{"compound": "Y(10-10)/1L-PtS2 contact", "method": "ML-r2SCAN+rVV10", "unrelaxed separation energy per unit area [J m⁻²]": 5.84}
{"compound": "Cr(110)/1L-ZrS2 contact", "method": "ML-r2SCAN+rVV10", "unrelaxed separation energy per unit area [J m⁻²]": 2.90}
{"compound": "CoSi2(110)/1L-GaSe contact", "method": "ML-r2SCAN+rVV10", "unrelaxed separation energy per unit area [J m⁻²]": 0.42}
{"compound": "monolayer MoSSe (Se side down) on Sn(100)", "method": "ML-r2SCAN+rVV10", "unrelaxed separation energy per unit area [J m⁻²]": 0.41}
{"compound": "Mg(0001)/1L-ZrS3 contact", "method": "ML-r2SCAN+rVV10", "unrelaxed separation energy per unit area [J m⁻²]": 2.63}
{"compound": "monolayer arsenene on Ru(10-10)", "method": "ML-r2SCAN+rVV10", "unrelaxed separation energy per unit area [J m⁻²]": 3.56}
{"compound": "V(110)/1L-arsenene contact", "method": "ML-r2SCAN+rVV10", "unrelaxed separation energy per unit area [J m⁻²]": 2.90}
{"compound": "TiC(100)/1L-GaSe contact", "method": "ML-r2SCAN+rVV10", "unrelaxed separation energy per unit area [J m⁻²]": 0.40}
{"compound": "Ru(0001)/1L-GaTe contact", "method": "ML-r2SCAN+rVV10", "unrelaxed separation energy per unit area [J m⁻²]": 1.37}
{"compound": "Bi(0001)/1L-MoTe2 contact", "method": "ML-r2SCAN+rVV10", "unrelaxed separation energy per unit area [J m⁻²]": 0.30}
{"compound": "monolayer MoSSe (Se side down) on CoSi2(111)", "method": "ML-r2SCAN+rVV10", "unrelaxed separation energy per unit area [J m⁻²]": 0.39}
{"compound": "monolayer GeS on Rh(111)", "method": "ML-r2SCAN+rVV10", "unrelaxed separation energy per unit area [J m⁻²]": 2.50}